{"formula": "C5H5BF3NO", "sg": "P-1", "xc": "ML-r2SCAN+rVV10", "formation enthalpy [eV/atom]": -0.94}
{"formula": "Ca2Pd6Zn9", "sg": "#187", "xc": "ML-r²SCAN", "formation enthalpy [eV/atom]": -0.51}